Properties predicted by machine learning for real and hypothetical materials.

amorphous Al69Si20Ti11 oxynitride with 37% N
functional: an ML model of a learned potential
mass density: 3.0 g/cm³

Hf3BO (space group Pnma)
functional: ML-r²SCAN
bulk modulus K: 190 GPa